Estimates from a network trained on simulations for possibly hypothetical materials (not first-principles results):

Al2CS in P-4m2, vacancy on the Al sublattice (V_{Al}), growth conditions giving the lowest defect formation energy
functional: ML-r²SCAN with HSE06 band edges
remark: further charges may be stable
formation energy with Fermi level in mid gap: 4.2 eV

PrInO3 in Pnma, Cl on O's site, in the growth that favours it most
functional: ML-r²SCAN with HSE06 band edges
remark: further charges may be stable
formation energy with Fermi level in mid gap: 1.7 eV

Na3InCr2S6 in C2/m, S self-interstitial (S_{i}), growth conditions giving the lowest defect formation energy
functional: ML-r²SCAN with HSE06 band edges
remark: further charges may be stable
formation energy with Fermi level in mid gap: 1.9 eV

NaAlSeS in Cc, Se on S's site, in the growth that favours it most
functional: ML-r²SCAN with HSE06 band edges
remark: further charges may be stable
formation energy with Fermi level in mid gap: 0.0 eV

calcium zirconium sulfide in R-3, Sb substituting for S (Sb_{S}), growth conditions giving the lowest defect formation energy
functional: ML-r²SCAN with HSE06 band edges
remark: further charges may be stable
formation energy with Fermi level in mid gap: 2.0 eV

Al2S3 in I41md, S vacancy, in the growth that favours it most
functional: ML-r²SCAN+rVV10 with HSE06 band edges
remark: further charges may be stable
formation energy with Fermi level in mid gap: 1.7 eV

gallium(III) oxide in C2/m, Sn substituting for Ga (Sn_{Ga}), growth conditions giving the lowest defect formation energy
functional: ML-r²SCAN with HSE06 band edges
remark: further charges may be stable
formation energy with Fermi level in mid gap: -0.7 eV

Si2Se in Cmcm, Fe interstitial (Fe_{i})
functional: an ML model of the study of a defect (r²SCAN+rVV10, against HSE06's band edges)
remark: further charges may be stable
defect's formation energy in mid-gap, under the growth that favours it: 2.4 eV

YTlB2Sb2O9 in R-3m, Al interstitial (Al_{i})
functional: an ML model of the study of a defect (r²SCAN, against HSE06's band edges)
remark: further charges may be stable
defect's formation energy in mid-gap, under the growth that favours it: 4.2 eV

aluminium selenide in P61, Sb substituting for Se (Sb_{Se})
functional: an ML model of the study of a defect (r²SCAN+rVV10, against HSE06's band edges)
remark: further charges may be stable
defect's formation energy in mid-gap, under the growth that favours it: 1.1 eV

As2Te2S in R-3m, vacancy on the Te sublattice (V_{Te}), growth conditions giving the lowest defect formation energy
functional: ML-r²SCAN+rVV10 with HSE06 band edges
remark: further charges may be stable
formation energy with Fermi level in mid gap: 1.1 eV

AsS3I2N3O9 in P-1, Br substituting for S (Br_{S}), growth conditions giving the lowest defect formation energy
functional: ML-r²SCAN+rVV10 with HSE06 band edges
remark: further charges may be stable
formation energy with Fermi level in mid gap: 2.4 eV

bismuth(III) selenide in C2/m, Pb substituting for Bi (Pb_{Bi}), growth conditions giving the lowest defect formation energy
functional: ML-r²SCAN+rVV10 with HSE06 band edges
remark: further charges may be stable
formation energy with Fermi level in mid gap: 0.4 eV

RaClF in P4/nmm, Ra on Cl's site, in the growth that favours it most
functional: ML-r²SCAN+rVV10 with HSE06 band edges
remark: further charges may be stable
formation energy with Fermi level in mid gap: 0.5 eV

tin(IV) sulfide in Fdd2, S-on-Sn antisite (S_{Sn}), growth conditions giving the lowest defect formation energy
functional: ML-r²SCAN+rVV10 with HSE06 band edges
remark: further charges may be stable
formation energy with Fermi level in mid gap: 1.7 eV

mercuric sulfide in P3221, Ga substituting for S (Ga_{S})
functional: an ML model of the study of a defect (r²SCAN+rVV10, against HSE06's band edges)
remark: further charges may be stable
defect's formation energy in mid-gap, under the growth that favours it: 2.1 eV

TiBaO3 in R-3, Pd substituting for Ti (Pd_{Ti})
functional: an ML model of the study of a defect (r²SCAN+rVV10, against HSE06's band edges)
remark: further charges may be stable
defect's formation energy in mid-gap, under the growth that favours it: 0.5 eV

Bi2AsS2 in C2/m, N substituting for S (N_{S}), growth conditions giving the lowest defect formation energy
functional: ML-r²SCAN+rVV10 with HSE06 band edges
remark: further charges may be stable
formation energy with Fermi level in mid gap: 2.5 eV

Al2Si2O7 in P-31m, N substituting for O (N_{O}), growth conditions giving the lowest defect formation energy
functional: ML-r²SCAN with HSE06 band edges
remark: further charges may be stable
formation energy with Fermi level in mid gap: 1.9 eV

Hf3SiO8 in I-42m, H interstitial (H_{i})
functional: an ML model of the study of a defect (r²SCAN, against HSE06's band edges)
remark: further charges may be stable
defect's formation energy in mid-gap, under the growth that favours it: 1.4 eV

MgCd2Te3 in Cc, Ce substituting for Mg (Ce_{Mg}), growth conditions giving the lowest defect formation energy
functional: ML-r²SCAN+rVV10 with HSE06 band edges
remark: further charges may be stable
formation energy with Fermi level in mid gap: 1.2 eV

Na4NiTeO6 in I4/mcm, Fe substituting for Ni (Fe_{Ni}), growth conditions giving the lowest defect formation energy
functional: ML-r²SCAN with HSE06 band edges
remark: further charges may be stable
formation energy with Fermi level in mid gap: 0.5 eV

Zn4Te3Se in R3m, vacancy on the Te sublattice (V_{Te}), growth conditions giving the lowest defect formation energy
functional: ML-r²SCAN+rVV10 with HSE06 band edges
remark: further charges may be stable
formation energy with Fermi level in mid gap: 2.1 eV

GaP in F-43m, Sb on P's site, in the growth that favours it most
functional: ML-r²SCAN+rVV10 with HSE06 band edges
remark: further charges may be stable
formation energy with Fermi level in mid gap: 0.6 eV

barium sulphide in I-4m2, S self-interstitial (S_{i}), growth conditions giving the lowest defect formation energy
functional: ML-r²SCAN+rVV10 with HSE06 band edges
remark: further charges may be stable
formation energy with Fermi level in mid gap: 1.1 eV

CuBTe2 in I-42d, Te-on-B antisite (Te_{B}), growth conditions giving the lowest defect formation energy
functional: ML-r²SCAN+rVV10 with HSE06 band edges
remark: further charges may be stable
formation energy with Fermi level in mid gap: 2.4 eV

RaGa2B2O8 in C2/c, F substituting for O (F_{O}), growth conditions giving the lowest defect formation energy
functional: ML-r²SCAN with HSE06 band edges
remark: further charges may be stable
formation energy with Fermi level in mid gap: 1.0 eV

BaCaSi in Pnma, Co interstitial (Co_{i})
functional: an ML model of the study of a defect (r²SCAN, against HSE06's band edges)
remark: further charges may be stable
defect's formation energy in mid-gap, under the growth that favours it: 1.3 eV

antimony thiophosphate in P-1, Ag interstitial (Ag_{i}), growth conditions giving the lowest defect formation energy
functional: ML-r²SCAN+rVV10 with HSE06 band edges
remark: further charges may be stable
formation energy with Fermi level in mid gap: 0.6 eV

Ge3TiO8 in I-42m, Ti on Ge's site, in the growth that favours it most
functional: ML-r²SCAN with HSE06 band edges
remark: further charges may be stable
formation energy with Fermi level in mid gap: 0.2 eV

olivine-type Mg2SiSe4, N interstitial (N_{i}), growth conditions giving the lowest defect formation energy
functional: ML-r²SCAN with HSE06 band edges
remark: further charges may be stable
formation energy with Fermi level in mid gap: 3.3 eV

TlYTe2 in R-3m, N on Te's site, in the growth that favours it most
functional: ML-r²SCAN+rVV10 with HSE06 band edges
remark: further charges may be stable
formation energy with Fermi level in mid gap: 0.9 eV